Machine-learning estimates, not calculations

compound, space group, case, theory, remark, result
quartz (SiO2), P3221, complex of Mg at a Si site and a Si atom at an interstitial site, ML-HSE06, -, binding energy (positive if they attract) (Mg_Si(-2) + Si_i(+1) → Mg_Si–Si_i(-1)) 3.53 eV
fluorite CeO2, -, Be on the Ce sublattice as a nearest neighbour of a single Ni interstitial, ML-HSE06, -, "binding energy, neutral complex from neutral partners 4.27 eV"
diamond (C), -, carbon interstitial beside substitutional silicon on the carbon sublattice, ML-predicted HSE06, shallow levels aren't counted, ε(-1/-2) measured down from the conduction band edge 0.71 eV
Si-I, -, extra Cl atom between lattice sites paired with Al substituting for Si at nearest-neighbour distance, ML-estimated HSE06, -, binding energy evaluated at the valence band's top 1 eV
SiC, -, "Zn_Si bound to a nearest-neighbour Si vacancy [0], 3C", surrogate r2SCAN, -, rate-limiting migration barrier 4.86 eV
m-HfO2, -, nearest-neighbor pair of a Li_i interstitial and Be in place of one Hf atom, ML-estimated HSE06, shallow levels aren't counted, energy of the +1/-1 transition above the valence band top 1.14 eV
2H-MoS2, -, Be interstitial beside Mg substituting for Mo, ML-predicted HSE06, -, binding energy for all-neutral constituents 3.61 eV
hexagonal BN, -, V_N defect next to the Sr-on-B substitution, ML-predicted HSE06, shallow levels aren't counted, thermodynamic charge transition level (-1/-2) from the valence band 5.35 eV
germanium, -, "nearest-neighbor pair of an extra, interstitial K atom and an extra, interstitial Cu atom", ML-estimated HSE06, -, neutral-state association energy 0.02 eV
wurtzite GaN, -, complex of Mg occupying one Ga site and Ba substituting for Ga at nearest-neighbour separation, ML-HSE06, -, energy gain upon Ba_Ga(+1) + Mg_Ga(0) → Ba_Ga–Mg_Ga(+1) 0.81 eV
"Hf0.5Zr0.5O2 in hafnia's polar orthorhombic form, with Hf and Zr in alternate (001) planes", -, As-on-O substitution in the first coordination shell of Sc on the Hf sublattice, ML-HSE06, shallow levels aren't counted, transition level above valence band (+6/+4) 1.24 eV
zinc-blende CdTe, -, interstitially diffusing S [-2], ML-predicted r2SCAN, -, migration barrier 1.07 eV
zircon-type HfSiO4, -, vacancy of Si next to interstitial Fe, estimated HSE06, -, E_B (neutral) 7.18 eV
hexagonal La2O3, -, nearest-neighbor pair of substitutional Ta on the La sublattice and Sr substituting for La, ML-estimated HSE06, -, binding energy for Sr_La(-1) + Ta_La(0) → Sr_La–Ta_La(-1) 0.21 eV
Y2O3, Ia-3, "Ni(i) in charge state +1, bixbyite", estimated r2SCAN, -, migration barrier 0.93 eV
β-Si3N4, -, Mg on the Si sublattice next to the As_Si substitutional defect, estimated HSE06, shallow levels aren't counted, +1/0 level relative to the VBM 0.16 eV
baddeleyite (ZrO2), -, N on O's site next to interstitial K, surrogate HSE06, shallow levels aren't counted, transition level for +5/+3 relative to the VBM 1.44 eV
2H-AlN, -, nearest-neighbor pair of a Cr atom at an interstitial site and an Al vacancy, ML-HSE06, -, binding energy for all-neutral constituents 6.94 eV
alpha-SnO, P4/nmm, W occupying one Sn site in the first coordination shell of the Si-on-O substitution, surrogate HSE06, shallow levels aren't counted, E(+1/0) − E_VBM 0.55 eV
theta-Al2O3, C2/m, C on O's site next to Sc on Al's site, ML-estimated HSE06, -, binding energy of the pair in charge state -1 0.02 eV
GeO2, -, "interstitial B atoms [+1], α-quartz", surrogate r2SCAN, -, activation energy for migration 1.81 eV
bulk 2H-WS2, -, nearest-neighbour configuration of a single P atom replacing W and the In_W substitutional defect, ML-estimated HSE06, -, binding energy of the complex formed via In_W(-1) + P_W(0) → In_W–P_W(-1) 0.27 eV
In2O3, Ia-3, "+1 state of N interstitial, bixbyite", surrogate r2SCAN, -, energy barrier for diffusion (excluding formation) 1.69 eV
GaSb, -, "Mn_i in charge state +2, zinc-blende", surrogate r2SCAN, -, migration enthalpy 0.6 eV
wurtzite ZnO, -, As_O-N_O pair, estimated HSE06, shallow levels aren't counted, thermodynamic charge transition level (+2/+1) from the valence band 1.06 eV
zinc-blende BAs, -, N at an interstitial site immediately neighbouring a vacancy left by a missing As atom, ML-estimated HSE06, -, pair binding energy (v_As(+1) + N_i(-1) → v_As–N_i(0)) 3.62 eV
rutile SnO2, -, N on O's site next to interstitial Fe, estimated HSE06, shallow levels aren't counted, E(+1/0) − E_VBM 2.63 eV
zinc-blende SiGe, -, "complex of an empty Si lattice site and I occupying one Si site at nearest-neighbour separation, an ordered alloy", ML-HSE06, -, association energy for I_Si(+1) + v_Si(-2) → I_Si–v_Si(-1) 1.61 eV
anatase TiO2, -, "Cu_int, q = +3", ML-estimated HSE06, -, rate-limiting migration barrier 1.18 eV
cubic GaAs, -, nearest-neighbour configuration of La occupying one Ga site and one Be atom in place of a host Ga atom, ML-predicted HSE06, -, neutral-state association energy 0.21 eV
rock-salt MgO, -, interstitial Ni atoms with charge +1, ML-estimated r2SCAN, -, migration barrier 0.27 eV
orthorhombic YF3, -, diffusing Pd interstitials in charge state +3, estimated r2SCAN, -, activation energy for migration 2.04 eV